Calculated results with some random noise added

At the approximate HSE06 level, aluminum substituting for zirconium next to gallium replacing a zirconium atom in monoclinic ZrO2 (remark: the host may rearrange around Al_Zr–Ga_Zr(+2); the host may rearrange around Al_Zr–Ga_Zr(+1)) shows a E_C − ε(+2/+1) of 5.02 eV.
According to approximate HSE06, N occupying one Si site as a nearest neighbour of Pt at a site normally held by Si in silicon (remark: N_Si–Pt_Si(-1) has rearranged away from the named sites) has a distance of the +1/-1 level below the conduction band of 0.99 eV.